Formula & Symmetry & Functional & Isotopically pure average lattice thermal conductivity at 300 K (r2SCAN, BTE) [W/m-K] \\
\hline
In2SnO4 & P21/c & ML-r²SCAN & 2.9 \\